We take the ML-estimated band gap of AlGa2N3 to be 4.27 electron volts.
We take the ML-estimated C_11 of AlCo3 to be 238 GPa.
We take the ML-estimated volume per atom of RbTaSi2O7 to be 14.76 Å³/atom.
We take the ML-estimated χ of SrPd3Se7 to be 5.0 eV.
We take the ML-estimated band gap of Cu0.78In0.59Ga0.41Se2 to be 1.45 electron volts.
We take the ML-estimated volume per atom of TiVS3ClF6 to be 17.73 Å³/atom.
We take the ML-estimated band gap of Cs2GeP1.84As0.16 to be 1.26 electron volts.
We take the ML-estimated band gap of Pnma TeIn0.01Sn0.99 to be 0.25 electron volts.
We take the ML-estimated lattice parameter a of TiPdBi (space group F-43m) to be 0.5014 nm.
We take the ML-estimated bulk modulus K of HfAu1.29Al0.71 [P63/mmc] to be 127 GPa.
We take the ML-estimated volume per atom of HfFeAu to be 15.88 Å³/atom.
We take the ML-estimated volume per atom of KNdH2S2O9 to be 12.51 Å³/atom.